Co2TiAu3 (P63/mmc) / ML-r2SCAN meta-GGA / resistivity–mean free path product along the best axis 16.1 ×10⁻¹⁶ Ω m²
Bi2CaPb2Rb (No. 44) / ML-r²SCAN+rVV10 / resistivity–mean free path product along the best axis 22.8 ×10⁻¹⁶ Ω m²
CuHfPt (No. 129) / ML-r2SCAN meta-GGA / resistivity–mean free path product along the best axis 14.0 ×10⁻¹⁶ Ω m²
Y5Ga2Al (I4/mcm) / ML-r2SCAN meta-GGA / resistivity–mean free path product along the best axis 32.7 ×10⁻¹⁶ Ω m²